Surrogate-model predictions

orthorhombic Ir₃Si₄ (100)/orthorhombic PbO (100) stack by surrogate r²SCAN+rVV10 (remark: this method failed a lab check: work of separation) => work of separation W_sep 0.6 J/m^2
cubic LaS (100)/cubic Bi₄Si₃O₁₂ (110) stack by surrogate r²SCAN+rVV10 (remark: this method failed a lab check: work of separation) => work of separation W_sep 1.14 J/m^2
α-V₃S (100)/tetragonal MnPd (001) stack by surrogate r²SCAN+rVV10 => work of separation W_sep 3.78 J/m^2
bcc Li (110)/tetragonal Hf₃Si₂ (110) stack by surrogate r²SCAN+rVV10 => work of separation W_sep 2.16 J/m^2
K(110) on NiGe(111) (MnP structure) by surrogate r²SCAN+rVV10 (remark: this method has passed no lab check, and failed one on pairs that react) => work of separation W_sep 1.2 J/m^2
CsCl-type PrHg (111)/orthorhombic AuSn₄ (010) stack by surrogate r²SCAN+rVV10 => work of separation W_sep 2.06 J/m^2
hexagonal BeO (10-10)/cubic LuNiSb (110) stack by surrogate r²SCAN+rVV10 => work of separation W_sep 0.93 J/m^2
Pm-3m MgPd(110) on P21/c MoO2(100) by surrogate r²SCAN+rVV10 => work of separation W_sep 1.5 J/m^2
I41/amd YPO4(100) on Cmcm CaSO4(001) by surrogate r²SCAN+rVV10 => work of separation W_sep 0.62 J/m^2
tetragonal Hf₂Si (101)/fcc Rh (111) stack by surrogate r²SCAN+rVV10 => work of separation W_sep 4.99 J/m^2
cubic Fe (100)/tetragonal AlInAs₂ (100) [zincblende (110)] stack by surrogate r²SCAN+rVV10 (remark: this method failed a lab check: work of separation) => work of separation W_sep 2.53 J/m^2
W(110) on LaInO3(100) (orthorhombic perovskite structure) by surrogate r²SCAN+rVV10 (remark: this method failed a lab check: a work of adhesion's change between two substrates) => work of separation W_sep 2.72 J/m^2